Machine-learning estimates for possibly hypothetical materials:

[ML-r²SCAN] amorphous Si14La10.4Sc7.9Ta3.6O64.2 (remark: a learned potential made the glass): formation energy = -3.4 eV/atom
[ML-r²SCAN] a-Si–Sc–O (26.4 at.% Si, 8.3 at.% Sc and 65.3 at.% O) (remark: a learned potential made the glass): formation energy = -3.1 eV/atom
[ML-r²SCAN] amorphous La18.6Si11.5Mg9.5O60.4 (remark: a learned potential made the glass): formation energy = -3.4 eV/atom
[ML-r²SCAN] amorphous Sr21.4Si15.3Sc4.5O58.8 (remark: a learned potential made the glass): formation energy = -3.2 eV/atom
[ML-r²SCAN] amorphous Si–Ta–O–N (32.8 at.% Si, 1.7 at.% Ta, 56.3 at.% O and 9.2 at.% N) (remark: a learned potential made the glass): formation energy = -2.6 eV/atom
[ML-r²SCAN] amorphous Si63Ta37 oxynitride with 35% N (remark: a learned potential made the glass): formation energy = -2.2 eV/atom
[ML-r2SCAN+D3] amorphous Si37Te63 (remark: a learned potential made the glass): formation energy = 0.0 eV/atom
[ML-r²SCAN] amorphous Si–Ta–Ti–O–N (24.2 at.% Si, 7.4 at.% Ta, 2 at.% Ti, 57.8 at.% O and 8.6 at.% N) (remark: a learned potential made the glass): formation energy = -2.6 eV/atom
[ML-r²SCAN] amorphous Y53Sb38Al9 oxynitride with 23% N (remark: a learned potential made the glass): formation energy = -2.4 eV/atom
[ML-r²SCAN] amorphous Si49Al45La6 oxynitride with 36% N (remark: a learned potential made the glass): formation energy = -2.3 eV/atom
[ML-r²SCAN] a-Si–Y–Sc–Ti–O (22.5 at.% Si, 7 at.% Y, 3.5 at.% Sc, 2.1 at.% Ti and 64.9 at.% O) (remark: a learned potential made the glass): formation energy = -3.2 eV/atom
[ML-r²SCAN] amorphous Si19.5Sr14Al5.4O61.1 (remark: a learned potential made the glass): formation energy = -3.1 eV/atom